{"compound": "monoclinic Co2 Pd3 Pt1", "space_group": "C2/m", "system": "(10-1)-oriented surface", "method": "ML-r²SCAN", "r²SCAN ΔE_ads(H) [eV]": -0.5}
{"compound": "cubic Mn1 Rh1", "space_group": "Pm-3m", "system": "(100)-oriented surface", "method": "ML-r²SCAN", "surface energy σ [J m-2]": 2.2}